# ML estimates (not simulated directly)

With ML-r²SCAN, we obtain for Ca5CoOsN5 [Cmce] a plasma frequency ω_p of 0.7 eV.
Calculations on Ca4Bi3 [I-43d] with ML-r²SCAN+rVV10 yield a plasma frequency ω_p of 2.0 eV.